Formula; Space group; Case; Theory; Result
Ti3C5; I4/m; -; ML-r2SCAN; shear modulus of elasticity 138 GPa
HfNb3S2; Pmma; (001) surface; an ML model of the study of adsorption in HSE06+D4 (starting from r2SCAN's structures); ΔE_H* (HSE06+D4) -0.3 eV